Surrogate-model predictions

When the sodium–vacancy complex (Naᵢ–Va_O) in polar orthorhombic hafnium oxide [Pca2₁] is calculated with ML-predicted DFT-HSE06 (remark: shallow levels aren't counted), the ε(+1/0) − Ev is 4.95 eV.

We ran surrogate DFT-HSE06 on silicon-site zinc paired with silicon-site vanadium in 4H-silicon carbide and found that its complex binding energy (Fermi energy at mid-gap, energy released on pairing) is 0.81 eV.